Approximate values: calculated results with some random noise added.

The predicted VBO (bottom layer relative to the top layer) for Mo0.25W0.75Te2/HfSSe bilayer (remark: unreliable, as it has next to no gap; this method failed a lab check: barrier for holes), using approximate r²SCAN+rVV10 with HSE06 band edges, is -1.2 eV.
Note that the approximate r²SCAN+rVV10 with HSE06 band edges VBO (bottom layer relative to the top layer) for MoSe2/Bi2Te3 bilayer (remark: this method failed a lab check: barrier for holes) is about -0.38 eV.
Turning to SiH/WSTe bilayer (remark: this method failed a lab check: barrier for holes), the approximate r²SCAN+rVV10 with HSE06 band edges VBO (bottom layer relative to the top layer) amounts to 1.0 eV.
Approximate r²SCAN+rVV10 with HSE06 band edges | Mo0.5W0.5S2/ZrSeS bilayer (remark: this method failed a lab check: barrier for holes) | VBO (bottom layer relative to the top layer) | -0.15 eV
Based on approximate r²SCAN+rVV10 with HSE06 band edges, the VBO (bottom layer relative to the top layer) for BN/MoSi2N4 bilayer (remark: this method failed a lab check: barrier for holes) is estimated at about 0.8 eV.
Approximate r²SCAN+rVV10 with HSE06 band edges | PtSSe/Mo0.25W0.75Se2 bilayer (remark: this method failed a lab check: barrier for holes) | VBO (bottom layer relative to the top layer) | about 0.50 eV
The approximate r²SCAN+rVV10 with HSE06 band edges result for the VBO (bottom layer relative to the top layer) of Mo0.25W0.75Te2 on MoSTe (remark: this method failed a lab check: barrier for holes) is about -0.3 eV.
Next is CdPSe3/ZrNI bilayer (remark: this method failed a lab check: barrier for holes), where approximate r²SCAN+rVV10 with HSE06 band edges puts the VBO (bottom layer relative to the top layer) at 1.17 eV.
If you need the VBO (bottom layer relative to the top layer) for GeBi2Te4/In2Se3-tet bilayer (remark: this method failed a lab check: barrier for holes), approximate r²SCAN+rVV10 with HSE06 band edges gives -0.55 eV.
As for MoSeS/SnSe2 bilayer (remark: this method failed a lab check: barrier for holes), the VBO (bottom layer relative to the top layer) with approximate r²SCAN+rVV10 with HSE06 band edges comes out at -0.68 eV.
For a system consisting of PbI2/WSeTe bilayer (remark: this method failed a lab check: barrier for holes), the approximate r²SCAN+rVV10 with HSE06 band edges VBO (bottom layer relative to the top layer) is 2.16 eV.
The predicted VBO (bottom layer relative to the top layer) for SnSe2 on MoS2 (remark: this method failed a lab check: barrier for holes), using approximate r²SCAN+rVV10 with HSE06 band edges, is 0.7 eV.
Applied to WSe2/In2Se3-oct bilayer (remark: unreliable, as it has next to no gap; this method failed a lab check: barrier for holes), approximate r²SCAN+rVV10 with HSE06 band edges gives the VBO (bottom layer relative to the top layer) as about -1.24 eV.
